Predictions of a model fitted to DFT for known or invented materials (not calculations):

MgCd2Se3 (Imm2), temperature: 300 | ML-DFT (r2SCAN) | Tr(κ$_L$)/3 of the isotopically pure material at 300 K (BTE, r2SCAN functional): 5.8 W/(m K)
BaSrCa4As2N2 (P2/c), at 300 K | ML-DFT (r2SCAN) | k$_L$ (no isotope scattering): 1.78 W/(m K)
YVO4 (I41/a), at 300 K | ML-DFT (r2SCAN) | k$_L$ (no isotope scattering): 7.4 W/(m K)
CGeMoO$_6$ (P4$_2$/mmc), calculated at 300 K | ML-DFT (r2SCAN) | k$_L$ (no isotope scattering): 6.8 W/(m K)
BeSiHgS$_4$ (I$\bar{4}$), calculated at 300 K | ML-r2SCAN+rVV10 | k$_L$ (no isotope scattering): 3.16 W/(m K)
CdB$_2$O$_4$ (R$\bar{3}$), temperature: 300 | ML-DFT (r2SCAN) | Tr(κ$_L$)/3 of the isotopically pure material at 300 K (BTE, r2SCAN functional): 6.4 W/(m K)
Ca$_2$BaSb$_2$ (P$\bar{3}$m1) | ML-r2SCAN+rVV10 | Tr(κ$_L$)/3 of the isotopically pure material at 300 K (BTE, r2SCAN functional): 3.6 W/(m K)
TlTcO4 (I41/a) | ML-DFT (r2SCAN) | Tr(κ$_L$)/3 of the isotopically pure material at 300 K (BTE, r2SCAN functional): 0.61 W/(m K)
Hf$_2$MgRbF$_8$ (C2/m), calculated at 300 K | ML-r2SCAN+U | k$_L$ (no isotope scattering): 2.12 W/(m K)
Ti3VGa2O9 (Cccm) | ML-r2SCAN+rVV10 | Tr(κ$_L$)/3 of the isotopically pure material at 300 K (BTE, r2SCAN functional): 10.1 W/(m K)
Ba3(BO3)Sb (P63/mmc) | ML-r2SCAN+rVV10 | Tr(κ$_L$)/3 of the isotopically pure material at 300 K (BTE, r2SCAN functional): 2.14 W/(m K)
WAl2Se4 (Cc), temperature: 300 | ML-r2SCAN+rVV10 | Tr(κ$_L$)/3 of the isotopically pure material at 300 K (BTE, r2SCAN functional): 10.4 W/(m K)
GaMgPS (R3m) | ML-DFT (r2SCAN) | Tr(κ$_L$)/3 of the isotopically pure material at 300 K (BTE, r2SCAN functional): 34 W/(m K)
ScZnPSe (Pbcm) | ML-r2SCAN+rVV10 | Tr(κ$_L$)/3 of the isotopically pure material at 300 K (BTE, r2SCAN functional): 4.4 W/(m K)
Rh$_4$Zn$_4$Lu$_3$YO$_{16}$ (Imma), calculated at 300 K | ML-DFT (r2SCAN) | k$_L$ (no isotope scattering): 8.7 W/(m K)
Tl$_2$Rb$_5$Cs$_4$Br$_{14}$Cl (Pnma), temperature: 300 | ML-r2SCAN+rVV10 | Tr(κ$_L$)/3 of the isotopically pure material at 300 K (BTE, r2SCAN functional): 0.240 W/(m K)
Al$_2$GeO$_4$ (Ama2), calculated at 300 K | ML-DFT (r2SCAN) | k$_L$ (no isotope scattering): 10.8 W/(m K)
Re$_3$RaSi$_{11}$P$_{11}$ (Aem2), temperature: 300 | ML-r2SCAN+rVV10 | Tr(κ$_L$)/3 of the isotopically pure material at 300 K (BTE, r2SCAN functional): 10.5 W/(m K)
GaFe$_2$AgTe$_4$ (I$\bar{4}$2m), calculated at 300 K | ML-r2SCAN+rVV10 | k$_L$ (no isotope scattering): 3.4 W/(m K)
AlInSbF$_6$ (C2), calculated at 300 K | ML-r2SCAN+U | k$_L$ (no isotope scattering): 0.58 W/(m K)
FeGa$_2$InO$_6$ (C2/c), calculated at 300 K | ML-DFT (r2SCAN) | k$_L$ (no isotope scattering): 14.1 W/(m K)
MgTiIrGa (F-43m), at 300 K | ML-DFT (r2SCAN) | k$_L$ (no isotope scattering): 6.3 W/(m K)
Y$_2$SrS$_4$ (Pnma) | ML-DFT (r2SCAN) | Tr(κ$_L$)/3 of the isotopically pure material at 300 K (BTE, r2SCAN functional): 2.55 W/(m K)
BiCaO$_2$Cl (P2$_1$/m), calculated at 300 K | ML-DFT (r2SCAN) | k$_L$ (no isotope scattering): 2.90 W/(m K)